AlSiMo6Pd in P-4m2 was studied in ML-r2SCAN, where its estimated E_g equals 0.00 eV.
Within ML-r2SCAN, Y2Pt4InAl3 in P-4m2 is found to have an estimated E_g of 0.00 eV.
NaAuHfO3 in Cm was studied in ML-r2SCAN, where its effective mass (holes) equals 1.26 m_e.
Within ML-r²SCAN+rVV10, from the Fermi surface, Ag2Zn3 in C2/m is found to have a directionally averaged Drude plasma energy of 8.31 eV.
Within ML-r2SCAN, Ca3Pt4Al7 in C2/m is found to have a bulk elastic modulus of 99 GPa.
Within ML-r²SCAN+rVV10, Ba2Ta4Se3S5 in Pm (at 300 K) is found to have an isotope-pure lattice thermal conductivity (LTC) of 3.6 W/mK.
S on Ge's site in Na4GeS4 in P-421c was studied in ML-r²SCAN+rVV10 with HSE06 band edges (remark: further charges may be stable), where its (0/−) acceptor level above the valence band equals 2.16 eV.
Within ML-r²SCAN+rVV10, K6LiMg4AlSb2As4 in C222 is found to have an E_form of -0.74 eV per atom.
Within ML-r2SCAN, amorphous Al0.58Si0.42O1.71 (remark: a learned potential made the glass) is found to have an energy of formation of -3.02 eV per atom.
Within ML-r²SCAN+rVV10, amorphous In0.47La0.28Ge0.25O1.625 (remark: a learned potential made the glass) is found to have a mass per unit volume of 6.11 g/cm^3.
Within ML-RPBE, the (10-10) surface of Sc2CrTe in P63/mmc is found to have a DFT-RPBE N2 adsorption energy of -1.85 eV.
Within ML-r2SCAN, W2Be5B4 in Fmmm is found to have an intraband plasma frequency of 4.21 eV.
The (010) surface of YAg2AsSe4 in P2/m (from the bulk band edges) was studied in ML-HSE06, where its ionisation energy equals 4.85 eV.
Within ML-r²SCAN+U, LaTiO3 in Pnma is found to have a direction-averaged coefficient of linear thermal expansion (CLTE) at 300 K of 8.8 10⁻⁶/K.
Within ML-r2SCAN, Fe3Sb4MoP in Cm is found to have a room-temperature resistivity of 99 uOhm cm.
La0.5Bi0.5AlO3/LaAlO3 on YAlO3(001) was studied in an ML model of a dielectric-dependent hybrid+SOC (remark: this method failed a lab check), where its band offset VBM(La0.5Bi0.5AlO3) − VBM(LaAlO3) equals 0.35 eV.